formula, space group, case, theory, remark, result
monoclinic ZnGeSbAs, Cc, antisite germanium on the zinc sublattice, ML-r2SCAN+rVV10 with HSE06 band edges, further charges may be stable, transition level above valence band (+1/0) 0.59 eV
NiAl(110)–ML GaTe interface, -, -, ML-r2SCAN+rVV10 with HSE06 band edges, this method failed a lab check, electron barrier 0.57 eV
amorphous Si52Ba44In4 oxide, -, -, ML-r2SCAN with HSE06's shift, a learned potential made the glass; this method failed a lab check, estimated Tauc gap 5.54 eV
P4_12_12 Ti5Si4(001) on I4_1/a SrZnF4(001), -, -, ML-r2SCAN+rVV10, this method failed a lab check, work of separation 1.72 J/m²
interface between Sm0.7Zn0.3O1.35 and ML WSe2, -, -, ML-r2SCAN with hybrid band edges, a learned potential made the glass; this method failed a lab check; 4f levels left out, electron barrier 2.04 eV
hexagonal barium palladium antimonide BaPd6Sb4, P-6m2, -, ML-r2SCAN, -, bulk modulus 109 GPa
triclinic silver vanadium oxide Ag11V4O16, P1, -, ML-r2SCAN+U, -, estimated band gap 0.18 eV
hexagonal BaFe3Zn2 intermetallic, P6/mmm, -, ML-HSE06, -, estimated band gap 0.00 eV
a-Pb12.8La11.7Zr10.1P4.3O61.2, -, -, ML-r2SCAN+rVV10, a learned potential made the glass, density 6.39 g/cm³
monoclinic RaAgAuGeS4, C2, temperature: 300 K, ML-r2SCAN+rVV10, -, isotopically pure lattice thermal conductivity 0.95 W/(m K)
Bi2Mn4CuGe3, P-4m2, -, ML-r2SCAN, -, shear modulus 27.8 GPa
triclinic cesium thallium titanium chloride Cs2TlTiCl6, P-1, -, ML-r2SCAN+U+rVV10, -, formation energy -1.96 eV/atom
monoclinic Al3ZnGa7As6Se9, C2, -, ML-r2SCAN+rVV10, -, shear modulus 28.5 GPa
hexagonal Ni3Pt intermetallic, P6_3/mmc, (0001) face, ML-r2SCAN, -, adsorption energy of OOH by r2SCAN 3.33 eV
Pm-3m HfRu(110) on Fm-3m CaO(100), -, -, ML-r2SCAN+rVV10, this method failed a lab check, work of separation 1.18 J/m²
"amorphous titanium-niobium-selenium (38 at.% Ti, 6 at.% Nb and 56 at.% Se)", -, -, ML-r2SCAN, a learned potential made the glass, static dielectric constant 21.6
orthorhombic lithium gallium iodide LiGaI3, C222, (1 0 0) face, ML-r2SCAN+rVV10, -, ionization potential 6.44 eV
cubic calcium cobalt rhodium oxide CaCo3Rh4O12, Im-3, -, ML-r2SCAN+U, -, estimated band gap 0.00 eV
monolayer antimonene on Fe(110), -, -, ML-r2SCAN+rVV10, -, unrelaxed work of separation 1.65 J/m²
Mg8Sr23NiO32, Pmmm, -, ML-r2SCAN, -, formation energy -2.83 eV/atom
a-Si34Al4.2O37.1N24.7, -, -, ML-r2SCAN, a learned potential made the glass, estimated gap with tail states 3.73 eV
orthorhombic cesium sodium scandium phosphide Cs2NaScP2, Ibam, -, ML-r2SCAN, -, static dielectric constant 11.6
bilayer SnF4, -, -, ML-r2SCAN+rVV10, this method failed a lab check, work of separation 0.472 J/m²
trigonal Ga2WRh4 intermetallic, P3m1, -, ML-r2SCAN, -, estimated band gap 0.00 eV
monoclinic ScSiO4, C2/c, "(1 1 0) face, from the bulk band edges", ML-r2SCAN, -, ionization potential 7.30 eV
orthorhombic magnesium molybdenum nitride Mg3MoN4, Pmn2_1, "(0 1 0) face, from the bulk band edges", ML-r2SCAN, -, ionization potential 5.14 eV
a-Nb20.1Ti9.9O70, -, -, ML-r2SCAN+rVV10, a learned potential made the glass, Young's modulus 81 GPa
ScNi2Ga on top of N-terminated diamond(001), -, -, ML-r2SCAN, -, interface energy 1.97 J/m²
orthorhombic manganese orthogermanate, Cmmm, -, ML-r2SCAN+U and HSE06, -, electronic permittivity 3.83
CrTiTaO6, P42nm, "neutral O vacancy, O-rich", ML-r2SCAN+U, -, formation energy 5.62 eV
interface between Al0.8Sc0.2O1.5 and In2AsP, -, -, ML-r2SCAN with hybrid band edges, a learned potential made the glass; this method failed a lab check, electron barrier 3.33 eV
orthorhombic Ba6As3PbO3, Cmc2_1, -, ML-r2SCAN+rVV10, -, estimated band gap 0.00 eV